Estimates from a network trained on simulations for known or invented materials

dimanganese boride (Mn2B) (space group Pnma) by ML-DFT-r2SCAN => highest plasma frequency 2.64 eV
HfZrZn2 (space group P4/mmm) by ML-DFT-r2SCAN => highest plasma frequency 2.45 eV
Ba4Zr8Ta3TiB6 (space group P4/m) by ML-DFT-r2SCAN => highest plasma frequency 2.59 eV
Ca10Zr16Zn5Ga24 (space group Imm2) by ML-DFT-r2SCAN => highest plasma frequency 2.39 eV
Zr2Ta3In3 (space group Immm) by ML-DFT-r2SCAN => highest plasma frequency 3.74 eV
LaRh2Al2 (space group P4/nmm) by ML-DFT-r2SCAN => highest plasma frequency 4.09 eV
NiPdSe2 (space group P-1) by ML-DFT-r2SCAN => highest plasma frequency 0.82 eV
Sr3Rh4P2 (space group C2/m) by ML-DFT-r2SCAN => highest plasma frequency 4.40 eV
AgZn2Sn (space group C2/c) by ML-DFT-r2SCAN => highest plasma frequency 7.26 eV
Mg6C3N (space group R3) by ML-DFT-r2SCAN => highest plasma frequency 2.70 eV
FeSb32Ir3Rh12 (space group P-4) by ML-DFT-r2SCAN => highest plasma frequency 2.15 eV
Ba4SbSe2 (space group I41/amd) by ML-r2SCAN+rVV10 => highest plasma frequency 1.06 eV
LaRhNaP2 (space group I-4m2) by ML-DFT-r2SCAN => highest plasma frequency 3.66 eV
Sb5Cl8 (space group C2/m) by ML-r2SCAN+rVV10 => highest plasma frequency 2.69 eV
LaMnIn7Ir6Au5 (space group P31m) by ML-DFT-r2SCAN => highest plasma frequency 3.53 eV
Zr3Ti4Co3Te9 (space group C2/m) by ML-DFT-r2SCAN => highest plasma frequency 1.56 eV
V2Fe3Zn5 (space group Cmc21) by ML-DFT-r2SCAN => highest plasma frequency 2.91 eV
Ta5ZrAs6 (space group C2/m) by ML-DFT-r2SCAN => highest plasma frequency 4.11 eV
Nb2Ni9Au (space group P4/mmm) by ML-DFT-r2SCAN => highest plasma frequency 3.04 eV
Rh4SiSe3 (space group Imm2) by ML-DFT-r2SCAN => highest plasma frequency 3.16 eV
Sr14Al7NiSb21P (space group P-4m2) by ML-DFT-r2SCAN => highest plasma frequency 3.86 eV
Hf2Co2Ge (space group R-3m) by ML-DFT-r2SCAN => highest plasma frequency 3.64 eV
GdB2C2 (space group P4/mbm) by ML-DFT-r2SCAN => highest plasma frequency 4.75 eV
Ba2Ir3CoGa4 (space group I-42m) by ML-DFT-r2SCAN => highest plasma frequency 2.94 eV
Zn2Ga2Ag7Ge (space group P2/m) by ML-DFT-r2SCAN => highest plasma frequency 6.76 eV
Ba2PdSr6Al (space group R-3m) by ML-DFT-r2SCAN => highest plasma frequency 1.79 eV
Mn3FePt2 (space group Cmmm) by ML-DFT-r2SCAN => highest plasma frequency 3.79 eV
La3Zn4Au4 (space group Immm) by ML-DFT-r2SCAN => highest plasma frequency 4.56 eV
ZrSc3B6Ir2Rh12 (space group P-3m1) by ML-DFT-r2SCAN => highest plasma frequency 3.26 eV
Ca3Cu10Ge2Mo4Pd12 (space group C2/m) by ML-DFT-r2SCAN => highest plasma frequency 3.07 eV
BaGe2In2 (space group P21/m) by ML-r2SCAN+rVV10 => highest plasma frequency 3.31 eV
Sr2Sc5Zn2Sn2 (space group Pbam) by ML-DFT-r2SCAN => highest plasma frequency 2.24 eV